| Formula | Symmetry | Case | Theory | Site-exchange energy for two neighboring atoms [eV] |
|---|---|---|---|---|
| Mg3Ga3SiPt | Pnma | Ga and Si on each other's sites, charge: 0 | ML-r2SCAN | 0.11 |
| monoclinic Sr2Sb2O2Te3 | C2/m | pair of Sb_Sr and Sr_Sb antisite defects, charge: 0 | ML-r2SCAN+rVV10 | 0.87 |
| orthorhombic Sc2SnO5 (scandium tin oxide) | Cmc2_1 | pair of Sc_Sn and Sn_Sc antisite defects, charge: 0 | ML-r2SCAN | 0.33 |
| cubic intermetallic Pt2Zn11 | I-43m | pair of Pt_Zn and Zn_Pt antisite defects, charge: 0 | ML-r2SCAN | 0.43 |
| trigonal HfZr2N4 (hafnium zirconium nitride) | P-3 | pair of Hf_Zr and Zr_Hf antisite defects, charge: 0 | ML-r2SCAN | -0.19 |
| Ta8Nb35Cr5Pt16 | P-4m2 | Pt and Nb on each other's sites, charge: 0 | ML-r2SCAN | 0.28 |
| Ca3Ag4In2 | C2/m | In and Ca on each other's sites, charge: 0 | ML-r2SCAN | 1.09 |
| cubic CsMoF7 (cesium molybdenum fluoride) | Pa-3 | pair of Mo_Cs and Cs_Mo antisite defects, charge: 0 | ML-r2SCAN | 5.63 |